Estimates, from a fitted model

Table. ML-estimated formation enthalpy per atom [eV/atom].
BiIS0.34Te0.66 -0.31
Co2VCu -0.08
rubidium mercury chloride RbHgCl3 -1.41
As1.6Sb0.4O3 -1.38
K1 O8 S2 Sc1 (#12) -2.29
Rb3Mn2Fe3S6O28 -1.78
copper hydride CuH2 0.13
strontium calcium oxide Sr0.98Ca0.02O -3.07
Ce-Al compound CeAl4 -0.39
Ag3 B1 Se3 -0.13
Ca1 O4 Sb2 -2.05
CsTaSiO5 -2.99
tin bismuth telluride Sn4Bi2Te7 -0.30
Zr-Zn compound ZrZn5 -0.29
NaGd2NO5 -2.56
europium chromium nitride EuCrN3 -0.86
Ag4 S4 Si1 (#2) -0.38
Mn-Ga compound Mn0.81Ga1.19 -0.20
Cs4ZrSnCl12 -2.07
Y2Zn3 (I-43d) -0.45
sodium nickel lead oxide Na8Ni3PbO9 -1.52
cesium technetium oxide CsTcO4 -1.78
O6 Te2 W1 -1.49
rhodium nitride Rh7N3 0.11
Y-Ni-Zn compound YNi0.83Zn1.17 -0.44
indium cobalt antimonide InCo3Sb4 -0.18
H6 Mg1 Mo1 O7 -1.55
cesium carbide CsC3 0.11
Cl1 F4 Na1 -1.46
SnAu3 -0.10
Al3Dy -0.45
F11 O5 Y7 -4.32